Surrogate-model predictions for possibly hypothetical materials (not simulated directly).

* Y$_{5}$Si$_{3}$/CdSe(10$\bar{1}$0) Schottky junction: ML-r2SCAN with HSE06 band edges (remark: this method failed a lab check) Schottky barrier height for electrons -0.4 eV
* P212121 KAs(010) on I-42d CuAlTe2(103): ML-r2SCAN+rVV10 with HSE06 band edges valence band offset ΔE$_{v}$ (positive if lower in the substrate) 0.6 eV
* Rb$_{3}$IO$_{5}$ (Cmcm, No. 63): ML-DFT (r2SCAN) ΔH$_{f}$ -1.2 eV/atom
* Cu$_{3}$VS$_{4}$(100)/Cu$_{2}$ZnSnS$_{4}$(100): ML-r2SCAN+rVV10 with HSE06 band edges valence band offset ΔE$_{v}$ (positive if lower in the substrate) 0.4 eV
* Ca$_{3}$Fe$_{4}$H$_{2}$N$_{6}$ (C2/c, No. 15), Ca vacancy (v$_{Ca}$) diffusion, ion charge: 3, path: the easiest: ML-HSE06 on a learned potential's paths migration barrier E$_{m}$ 1.2 eV
* Sc$_{5}$Si$_{3}$(10$\bar{1}$0) deposited on BaAl$_{4}$O$_{7}$(110) (C2/c): ML-r2SCAN+rVV10 with HSE06 band edges (remark: this method failed a lab check) Schottky barrier height for electrons 0.8 eV
* La4IrNSe2 (P2/m): ML-DFT (PBEsol) estimated band gap 0.0 eV
* TlBiPa2O8 (I-4): ML-DFT (r2SCAN) ΔH$_{f}$ -2.7 eV/atom
* PbTe(100)/BaWO$_{4}$(101) interface, fit 2: ML-r2SCAN+rVV10 (remark: this method failed a lab check) separation work 0.4 J m⁻²
* GdYN2 (R-3m), (10-14) surface: ML-DFT (r2SCAN) VBM depth below vacuum 3.2 eV
* HgCo(SeON)$_{4}$ (I$\bar{4}$, No. 82): ML-DFT (r2SCAN) incompressibility 12 GPa
* amorphous In$_{0.49}$B$_{0.41}$P$_{0.1}$O$_{1.6}$: ML-r2SCAN with HSE06's shift (remark: a learned potential made the glass; this method failed a lab check) estimated Tauc-plot optical bandgap 3.7 eV